Learned estimates of DFT results (not calculations)

| Compound | Symmetry | System | Functional | Remark | Result |
|---|---|---|---|---|---|
| Fd-3m SrPd2(111) on P-3m1 MgCl2(0001) | - | - | ML-r²SCAN+rVV10 | this method failed a lab check | work of separation (WoS) 0.3 J m⁻² |
| Zn$_3$SnSb$_3$ | R$\bar{3}$ | (21$\bar{3}$4) facet | ML-r²SCAN+rVV10 | - | E$_{vac}$ − E$_F$ 4.6 eV |
| silver zinc iodide (Ag$_2$ZnI$_4$) | Cmmm | - | ML-r²SCAN+rVV10 | - | incompressibility 22 GPa |
| Na$_3$Sc$_2$YV$_6$ | C2/m | - | ML-HSE06 hybrid DFT | - | estimated bandgap energy 0.0 eV |
| Hf$_2$ZrMo | P4/mmm | - | ML-DFT (PBEsol) | - | incompressibility 121 GPa |
| amorphous Si$_9$As$_{33}$Te$_{37}$S$_{21}$ (at.%) | - | - | ML-HSE06 hybrid DFT | a learned potential made the glass | estimated band gap (tail states excluded) 1.8 eV |
| Co(0001)–1L-PdSe$_2$ interface | - | - | ML-r²SCAN+rVV10 with HSE06 band edges | this method failed a lab check | electron barrier height 1.0 eV |
| zinc silicon diarsenide (ZnSiAs$_2$) | I$\bar{4}$2d | lithium atom occupying a zinc lattice site | ML-DD-RSH-CAM | further charges may be stable | trap level E$_t$ − E$_v$ (0/−) 0.0 eV |
| Al0.125Ga0.875As/In0.25Al0.75As on GaAs(001) | - | - | ML-HSE06 with spin–orbit coupling | this method failed a lab check | valence band step from In$_{0.25}$Al$_{0.75}$As to Al$_{0.125}$Ga$_{0.875}$As 0.2 eV |
| amorphous Ge25Si11Sn5Te59 | - | - | ML-r²SCAN+rVV10 | a learned potential made the glass | formation energy 0.0 eV/atom |
| Y$_3$BiO$_6$ | R$\bar{3}$ | silver atom occupying an yttrium lattice site | an ML model of the study of a defect (r²SCAN, against HSE06's band edges) | further charges may be stable | formation energy of the defect with the Fermi level at mid-gap, under growth conditions that favour it -0.7 eV |
| SrCoN$_2$ | P$\bar{1}$ | - | ML-HSE06 hybrid DFT | - | estimated bandgap energy 1.1 eV |
| CaLaIn$_2$Ag$_8$ | P1 | - | ML-r2SCAN meta-GGA | - | ω$_p$ 3.7 eV |
| Pb(111) on TiSi(001) (FeB structure) | - | - | ML-r²SCAN+rVV10 | this method failed a lab check | interfacial cleavage energy 1.3 J m⁻² |
| amorphous Ta$_2$O$_5$–SiO$_2$–ZnO (66.7 mol% Ta$_2$O$_5$, 23.3 mol% SiO$_2$, 10 mol% ZnO) | - | - | ML-r2SCAN meta-GGA | a learned potential made the glass | static dielectric constant 16 |
| amorphous In$_{0.8}$Ti$_{0.2}$O$_{1.6}$/1L-WSe$_2$ gate stack | - | - | ML-r²SCAN with hybrid band edges | a learned potential made the glass; this method failed a lab check | conduction band step from WSe$_2$ to In$_{0.8}$Ti$_{0.2}$O$_{1.6}$ -1.1 eV |
| ScCd$_3$ | Cmcm | - | ML-r2SCAN meta-GGA | - | electrical resistivity at 300 K 18 μΩ-cm |
| GaN(0001) covered by Ni$_2$Ge | - | - | ML-r²SCAN with HSE06 band edges | this method failed a lab check | electron barrier height 1.1 eV |
| Pd$_5$Pt$_2$Au$_2$ | P$\bar{1}$ | - | ML-r2SCAN meta-GGA | - | incompressibility 192 GPa |
| Hf$_2$N$_2$Se | P$\bar{3}$m1 | N–Se antisite pair, charge: 0 | ML-r2SCAN meta-GGA | - | ΔE for site exchange of a nearby atom pair 4.7 eV |
| LiPd$_2$Sn | Fm$\bar{3}$m | - | ML-r2SCAN meta-GGA | - | electrical resistivity at 300 K 9 μΩ-cm |
| amorphous SiO$_2$/HfO$_2$ interface with 10.9×10¹⁴ holmium atoms per cm² added as an oxide layer | - | - | ML-r2SCAN meta-GGA | a learned potential made the glass; this method failed a lab check; the HfO2 is largely crystalline | threshold voltage shift -0.34 V |
| In0.75Al0.25As0.5P0.5/In0.3125Al0.6875As0.875P0.125 on InP(001) | - | - | ML-HSE06 with spin–orbit coupling | this method failed a lab check | valence band step from In$_{0.3125}$Al$_{0.6875}$As$_{0.875}$P$_{0.125}$ to In$_{0.75}$Al$_{0.25}$As$_{0.5}$P$_{0.5}$ 0.0 eV |
| Ca$_4$BiAsO | P312 | - | ML-r²SCAN+U and HSE06 | - | static dielectric constant ε$_0$ 18 |
| In$_5$Ge$_3$ | P3m1 | - | ML-r2SCAN meta-GGA | - | shear modulus 17 GPa |
| Nb$_4$CaIn$_2$ | P4$_2$/mnm | - | ML-r2SCAN meta-GGA | - | estimated bandgap energy 0.0 eV |
| vanadium diboride (VB$_2$) | P6/mmm | B–V antisite pair, charge: 0 | ML-r2SCAN meta-GGA | - | ΔE for site exchange of a nearby atom pair 8.5 eV |
| aluminium tantalate (AlTaO$_4$) | Pnc2 | iron atom occupying an aluminum lattice site | an ML model of the study of a defect (r²SCAN, against HSE06's band edges) | further charges may be stable | formation energy of the defect with the Fermi level at mid-gap, under growth conditions that favour it 0.2 eV |
| PmAl$_3$Pt$_3$Au$_4$ | P312 | - | ML-r2SCAN meta-GGA | - | ω$_p$ 4.4 eV |
| AgBi(SeO$_4$)$_2$ | P$\bar{1}$ | - | ML-r2SCAN meta-GGA | - | CBM effective mass 0.6 m_0 |
| Sc$_2$Fe$_3$Co | P6$_3$/mmc | (10$\bar{1}$1) facet | ML-DFT (PBEsol) | - | surface energy γ 2.5 J m⁻² |
| Ge$_3$O$_3$N$_2$ | Cmc2$_1$ | - | ML-r2SCAN meta-GGA | - | incompressibility 111 GPa |